Learned estimates of DFT results for known or invented materials (not simulated directly)

ML-HSE06 + spin-orbit coupling run on In0.3125Al0.6875P/In0.25Al0.75As0.8125P0.1875 on GaAs(001) (remark: this method failed a lab check) finished: valence band offset ΔEv (positive if lower in In0.25Al0.75As0.8125P0.1875) = -0.4 eV
ML-HSE06 + spin-orbit coupling run on In0.875Al0.0625Ga0.0625Sb/Cd0.75Mg0.25Te on In0.9375Ga0.0625Sb(001) (remark: this method failed a lab check) finished: valence band offset ΔEv (positive if lower in Cd0.75Mg0.25Te) = 0.8 eV